Rough figures, taken from calculations and perturbed at random

Compound, Symmetry, Case, Theory, Remark, Result
corundum (Al₂O₃), -, gallium–gallium complex (Ga_{Al}–Ga_{Al}), approximate HSE06, -, binding energy (positive if they attract) (Ga_Al(0) + Ga_Al(0) → Ga_Al–Ga_Al(0)) 0.01 eV
m-HfO₂, -, yttrium–niobium complex (Y_{Hf}–Nb_{Hf}), approximate HSE06, -, binding energy (positive if they attract) (Nb_Hf(+1) + Y_Hf(0) → Nb_Hf–Y_Hf(+1)) 0.08 eV
zircon-type O₄SiZr, -, vacancy–nitrogen complex (V_{O}–N_{O}), approximate HSE06, -, binding energy (positive if they attract) (N_O(-1) + v_O(-2) → N_O–v_O(-3)) 0.18 eV
cassiterite (O₂Sn), -, zinc–gallium complex (Zn_{Sn}–Ga_{Sn}), approximate HSE06, the host may rearrange around Ga_Sn–Zn_Sn(0); the host may rearrange around Zn_Sn(+2), binding energy (positive if they attract) (Fermi level at the valence band's top) 0.3 eV
cubic Y2O3, Ia-3, Al on Y's site next to a vacancy of O, approximate HSE06, -, binding energy (positive if they attract) (between neutral defects) 0.37 eV
wurtzite GaN, P63mc, C on Ga's site next to a vacancy of N, approximate HSE06, C_Ga–v_N can rearrange into a lower defect, binding energy (positive if they attract) (C_Ga(+1) + v_N(0) → C_Ga–v_N(+1)) 1.93 eV